Estimated by a model fitted to DFT

Formula  Theory  W_sep [J/m²]
TiO2(110) [P42/mnm] with a ZnF2(110) overlayer  ML-r²SCAN+rVV10  0.44
ScAlN2(110) [wurtzite (10-10)] with an AlF3(10-14) overlayer  ML-r²SCAN+rVV10  2.38